Output of a DFT surrogate for real and hypothetical materials (not simulated directly).

La<sub>12</sub>Bi<sub>3</sub>SbRh<sub>2</sub> [P6mm]
functional: ML-HSE06
estimated bandgap energy: 0.00 eV